Machine-learning estimates for materials that may not exist (not first-principles results)

When the Zn(0001)–tugarinovite-type MoO₂(−101) interface is calculated with ML-r²SCAN+rVV10 (remark: this method failed a lab check), the work of separation (WoS) is 0.6 J/m^2. When Bi₈Cd₂TiMg₂Hf in R-3m is calculated with ML-r²SCAN+rVV10, the ΔHf is -0.1 eV/atom.